K0.5Ag0.5TaO3–BaSn0.25Ti0.75O3 heterointerface, pseudomorphic on CaZrO3(001) by an ML model of a dielectric-dependent hybrid + spin-orbit coupling (remark: this method failed a lab check) => barrier height for holes going from K0.5Ag0.5TaO3 to BaSn0.25Ti0.75O3 0.19 eV
Rb2BeCl4 (Pnma), (100) surface by ML-r²SCAN => ionization potential (IP) 6.49 eV